We used a machine-learned model to estimate what the named method would give for every value below; these are not calculations or measurements. Some random noise has been added.

As for one P atom in place of a host Si atom at the boundary between Si(001) and a film of La3In (remark: an idealized interface), the energy of segregation (dopant at the optimal interface site minus dopant in the semiconductor) with estimated r2SCAN comes out at -1.90 eV.
Question: For the CoSi2/Ge(110) interface with one Al atom in place of a host Ge atom (remark: an idealized interface), what is the interface segregation energy in estimated r2SCAN? Answer: about -1.0 eV.
For a system consisting of an extra Al atom between lattice sites at the V3Pt/Si(111) interface (remark: an idealized interface), the estimated r2SCAN segregation energy (negative when the best interface site is more stable than a site inside the semiconductor) is -2.1 eV.
The interface segregation energy that estimated r2SCAN assigns to an interstitial C atom at the Si(001) face beneath a layer of amorphous Si0.7Ge0.3O2 (remark: an idealized interface; a learned potential made the glass) is -0.3 eV.
Checked the estimated HSE06 pairwise binding energy for a single Mn interstitial taken up by a single Ga vacancy in In0.5Ga0.5As, with In and Ga in alternate (001) planes (the real alloy is mostly random) (remark: all defects neutral) and got 3.95 eV.
With estimated HSE06, the capture energy (drop in energy on adding one neutral interstitial to the neutral cluster) for the complex formed when the S interstitial joins a monovacancy with three In substituted in its first shell in silicon is 4.53 eV.
